Estimated by a model fitted to DFT

- Ge in Fd-3m, migration of interstitial Si, diamond-cubic, charge -2: estimated r2SCAN kinetic barrier to long-range diffusion 0.74 eV
- LaAlO3, H_i(+1), rhombohedral: ML-estimated r2SCAN activation energy for migration 0.51 eV